About these data: all values are estimated by a machine-learned model of the named method and are neither calculated nor measured. Some random noise has been added.

For the complex formed when interstitial H joins the vacancy-centred Bi4V cluster in germanium (remark: all defects neutral), the interstitial trapping energy expected from estimated HSE06 is 0.45 eV.
Entry for a pair of adjacent defects in SiGe comprising C at an interstitial site and a single Au atom replacing Ge: estimated HSE06 neutral complex binding energy = 1.08 eV.
In the estimated HSE06 description of a single Mg2Sb2V defect in Ge (Fd-3m), the total neutral-cluster binding energy is about 5.56 eV.
Question: For the first-neighbour pair formed by interstitial Pt and the Cr interstitial in Ge (Fd-3m) (remark: all defects neutral), what is the pairwise binding energy in estimated HSE06? Answer: 1.04 eV.
Going by estimated HSE06, the defect-pair binding energy (all species neutral, positive for attraction) for one O atom in an interstitial position paired with Br occupying one Si site at nearest-neighbour distance in SiGe, ordered as zinc blende (the real alloy is random) should be 0.9 eV.
With the estimated HSE06 functional, the pair stabilization energy (energy saved by combining two neutral defects into a neutral complex) for a pair of adjacent defects in Ge comprising a substitutional Co atom and the Pd interstitial works out to about 1.4 eV.
Entry for a vacancy decorated with two Bi and one Sn on adjacent substitutional sites in Si (Fd-3m): estimated HSE06 total neutral-cluster binding energy = 4.81 eV.
Estimated HSE06 puts the association energy (energy released on pairing, with all species neutral) for one Co atom in place of a host Si atom directly beside P substituting for Si in SiGe at 1.1 eV.
For the complex formed when an extra vanadium atom between lattice sites joins a vacancy decorated with three In on adjacent substitutional sites in Ge (Fd-3m), estimated HSE06 gives the incremental binding energy (separate cluster and interstitial minus the combined complex, all neutral) as 2.28 eV.
The table lists the estimated HSE06 pair binding strength (energy by which the neutral pair lies below its separate neutral constituents) for N at a site normally held by Ge adjacent to substitutional S in germanium as 2.05 eV.
Estimated HSE06 puts the pair dissociation energy (energy needed to split the neutral pair into isolated neutral defects) for the first-neighbour pair formed by an interstitial F atom and one Pt atom in an interstitial position in germanium at 1.5 eV.
System: a single Re atom replacing Ge paired with a single Fe atom replacing Ge at nearest-neighbour distance in SiGe; functional: estimated HSE06; pair binding strength (energy by which the neutral pair lies below its separate neutral constituents): 0.34 eV.
Based on estimated HSE06, the cluster binding energy (isolated neutral vacancy and dopants minus the neutral cluster) for the vacancy-centred Mg3SbV cluster in Ge is estimated at about 5.1 eV.
Based on estimated HSE06, the attachment energy (one extra neutral interstitial joining a neutral cluster, positive if bound) for the defect in silicon made by adding one F atom in an interstitial position to the CV cluster is estimated at 2.93 eV.
